ML estimates for known or invented materials:

Calculations on aluminum magnesium bismuth oxide glass (Al0.4Mg0.38Bi0.22O1.31) with ML-r2SCAN+rVV10 (remark: a learned potential made the glass) yield a per-atom formation energy of -2.67 eV atom⁻¹.

With ML-DFT-r2SCAN, we obtain for the (001) facet of monoclinic CaNb2O6 (P21/c, #14) an E_vac − E_VBM of 6.92 eV.

Calculations on cubic Mn7Ga3Al2 (F-43m, #216) with ML-DFT-r2SCAN yield an elastic shear modulus of 50 GPa.

Calculations on cubic LaFe2 (Fd-3m, #227) with ML-DFT-r2SCAN yield a bulk modulus B of 72 GPa.

With ML-HSE06 + SOC, we obtain for the junction between Al0.8125Ga0.1875P and GaP on Al0.625Ga0.375P(001) (remark: this method failed a lab check) a VBO (Al0.8125Ga0.1875P relative to GaP) of -0.51 eV.

With ML-DFT-PBEsol, we obtain for cubic Sr2Ta2O6F (Fd-3m, #227) a bulk modulus B of 158 GPa.

With ML-DFT-r2SCAN, we obtain for the (010) surface of MgB6SiAs8 (Pmn21) an E_vac − E_VBM of 4.72 eV.

With ML-DFT-HSE06, we obtain for amorphous Sb24Ge9Si9Te58 (remark: a learned potential made the glass) an estimated band gap (tail states excluded) of 1.38 eV.

Calculations on Sr2Mg2As3 (C2/m) with ML-DFT-r2SCAN yield a r2SCAN-calculated ε_inf of 8.3.

Calculations on a CsO(011)/InP(100) stack, coincidence cell 2 with ML-r2SCAN+rVV10 (remark: this method failed a lab check) yield a W_sep of 0.39 J m⁻².

With ML-DFT-r2SCAN, we obtain for a neutral nitrogen monovacancy in rhombohedral BaMgHf2N4 (R-3m, #166) (N-rich growth conditions) an energy of formation of 2.87 eV.

Calculations on a crystalline NbAl gate on a-Al2O3, with 2 O/nm² at the interface with ML-DFT-r2SCAN (remark: a learned potential made the glass; this method failed a lab check) yield a metal gate effective work function of 4.03 eV.

Calculations on rhombohedral Ca3CO5 (R3m, #160) with ML-r2SCAN, quasi-harmonic to first order yield an α_V/3 at room temperature (r2SCAN) of 12.1 10⁻⁶/K.

Calculations on a t-ZrO2(100)/InAs(110) stack, coincidence cell 3 with ML-r2SCAN+rVV10 (remark: this method failed a lab check) yield a W_sep of 0.75 J m⁻².

Calculations on hexagonal HgSe (P63/mmc, #194) with ML-HSEsol (remark: without LO-TO splitting) yield an ω_max(Γ) of 180 cm⁻¹.

Calculations on the (001) facet of monoclinic Cs2Gd4Cu4S9 (C2/m, #12) with ML-DFT-r2SCAN yield a γ_surf of 0.40 J m⁻².

Calculations on boron phosphorus lanthanum oxide glass (B0.48P0.27La0.25O1.77) with ML-r2SCAN+rVV10 (remark: a learned potential made the glass) yield an E-modulus of 55 GPa.

Calculations on BaMoF5 (P21/c) with ML-DFT-HSE06 yield an estimated band gap of 3.99 eV.

Calculations on La4Rh3 on ZnS(001) with ML-r2SCAN with HSE06 band edges (remark: this method failed a lab check) yield an n-SBH of 0.68 eV.

Calculations on tetragonal ordered K0.5Na0.5Zn12I12 (P-4m2, #115) with ML-DFT-r2SCAN yield an electronic dielectric constant of 5.04.

With ML-DFT-r2SCAN, we obtain for the (101) surface of La2SeF4 (P42/mnm) an E_vac − E_VBM of 5.46 eV.

With ML-r2SCAN+rVV10, we obtain for a ZrTe2(0001)/Rb2Te(110) stack (remark: this method failed a lab check) a W_sep of 0.28 J m⁻².

With ML-HSE06 + SOC, we obtain for the junction between In0.1875Al0.8125P and Al0.0625Ga0.9375As on Al0.1875Ga0.8125P(001) (remark: this method failed a lab check) a CBO (Al0.0625Ga0.9375As relative to In0.1875Al0.8125P) of 0.44 eV.

With ML-DFT-r2SCAN, we obtain for Sr3P3N7 (P2/c) a conduction-band effective mass of 1.42 m₀.

Calculations on the (110) facet of tetragonal Sc4HfN5 (I4, #79) with ML-DFT-r2SCAN yield a γ_surf of 1.59 J m⁻².

Calculations on trigonal Zr2Ni7 (P-31m, #162) with ML-r2SCAN, from the Fermi surface yield a direction-averaged plasma frequency of 2.71 eV.

Calculations on the (01-12) facet of rhombohedral CsSc3O5 (R32, #155) (from the bulk band edges) with ML-DFT-HSE06 yield an E_vac − E_VBM of 5.50 eV.

Calculations on gold at the aluminum position in rhombohedral Al2O3 (R-3c, #167) with ML-DFT-HSE06 (remark: further charges may be stable) yield an acceptor level (0/-) above E_v of 4.02 eV.

With ML-DFT-r2SCAN, we obtain for tetragonal BaAu4Al4 (I4/m, #87) a bulk modulus B of 87 GPa.

Calculations on Se-As-Ga glass (26 at.% As and 7 at.% Ga, balance Se) with ML-r2SCAN+D3 (remark: a learned potential made the glass) yield a ΔE_form of -0.09 eV atom⁻¹.

With ML-DFT-r2SCAN, we obtain for MgWV4 (F-43m) an estimated band gap of 0.00 eV.

Calculations on PtS2(0001) on Ge(100), coincidence cell 3 with ML-r2SCAN+rVV10 with HSE06 band edges yield a VBO (PtS2 relative to Ge) of -0.53 eV.